Properties predicted by machine learning for real and hypothetical materials (not simulated directly)

Sr2ThO4 in Pbam by ML-r²SCAN => high-frequency dielectric constant ε_∞ (r2SCAN) 3.70
InSc4La2AcO12 in Cm, no. 8 by ML-r²SCAN => high-frequency dielectric constant ε_∞ (r2SCAN) 4.55
Pr2Br5 in P21/m, no. 11 by ML-r2SCAN+rVV10 and PBEsol => electronic dielectric constant 6.32
Cs2Mg3Ge2S8 in P-1 by ML-HSE06 => electronic dielectric constant 3.73
NpLiNaS3 in P21/m, no. 11 by ML-r2SCAN and r2SCAN+rVV10 => electronic dielectric constant 5.28
ordered CdS0.75Se0.25 in P-43m, no. 215 by ML-r²SCAN => high-frequency dielectric constant ε_∞ (r2SCAN) 5.74
Fe2SrO6 in P-31m, no. 162 by ML-r²SCAN => electronic dielectric constant 7.33
MnBaF4 in Fdd2, no. 43 by ML-r2SCAN+U and HSE06 => electronic dielectric constant 2.23
RbVS2 in C2/c by ML-HSE06 => electronic dielectric constant 4.61
AgCd2AlTe4 in I-4 by ML-r²SCAN => high-frequency dielectric constant ε_∞ (r2SCAN) 7.60
Cr4Li3O8 in R-3m, no. 166 by ML-HSE06 => electronic dielectric constant 4.98
Li4MnW3O12 in P2 by ML-r2SCAN and HSE06 => electronic dielectric constant 4.17